At the ML-r2SCAN level, Ag2Mo2O11W in P-1, triclinic shows an electron effective mass of 5.1 m0. According to ML-r²SCAN+U, NaLiMn2F6 in R3 has an electron effective mass of 0.57 m0. At the ML-r²SCAN+U level, Ni3V3Ta2O16 in Cm shows an electron effective mass of 7.6 m0. According to ML-r2SCAN, CaGe3La2O18Sr10 in P-1, triclinic has an electron effective mass of 1.31 m0. According to ML-r2SCAN, KLiTlGaF6 in F-43m has an electron effective mass of 0.90 m0. According to ML-r²SCAN+rVV10, CuP10 in P-1, triclinic has an electron effective mass of 0.82 m0. According to ML-r2SCAN, Al2Mo3N6 in P6322 has an electron effective mass of 0.78 m0. According to ML-r2SCAN, Sr4MgZnGe4S12O2 in R3 has an electron effective mass of 0.41 m0. According to ML-r2SCAN, Gd7Mo4O48ScTe8 in I4_1/amd, tetragonal has an electron effective mass of 0.92 m0. According to ML-r²SCAN+rVV10, I4In2KTl in P2/m, monoclinic has an electron effective mass of 0.33 m0. According to ML-r2SCAN, ordered HfSi0.5Ge1.5N4 in R-3, rhombohedral has an electron effective mass of 0.86 m0. According to ML-r²SCAN+rVV10, Ca2S6ScU in P2_1/c, monoclinic has an electron effective mass of 3.7 m0.